Machine-learning estimates for materials that may not exist:

We ran ML-r2SCAN meta-GGA on Ba2As4SnV3 (P-6m2) and found that its interband ε2 (0.5 eV) is 24.4.